Estimates only: a machine-learned model predicted what each named method would give, and no value below is a calculation or measurement. Some random noise has been added.

The short answer is that the estimated HSE06 pair dissociation energy (energy needed to split the neutral pair into isolated neutral defects) for the vanadium-on-Ge substitution directly beside vanadium at a site normally held by Ge in SiGe, ordered as zinc blende (the real alloy is random) is 0.6 eV.
In the estimated HSE06 description of substitutional Re and a single Be atom replacing Si in adjacent positions in the silicon lattice, the binding energy (neutral pair relative to its separate neutral parts, positive if bound) is 0.47 eV.
For the nearest-neighbour configuration of Nb on the Ge sublattice and the Ta-on-Ge substitution in SiGe (F-43m), the binding energy (neutral pair relative to its separate neutral parts, positive if bound) expected from estimated HSE06 is 0.60 eV.
In estimated HSE06, the total neutral-cluster binding energy associated with the C2GeV complex in silicon is 1.6 eV.
We consider substitutional Cl immediately neighbouring one Nb atom in an interstitial position in Si (Fd-3m) (remark: all defects neutral), for which the estimated HSE06 defect-defect binding energy is 2.07 eV.
Modelling an extra B atom between lattice sites added to a cluster of three Si substituted next to a vacancy in Ge (Fd-3m) with estimated HSE06, one finds that the sequential binding energy (energy with which the preformed neutral cluster holds one further neutral interstitial) is 6.0 eV.
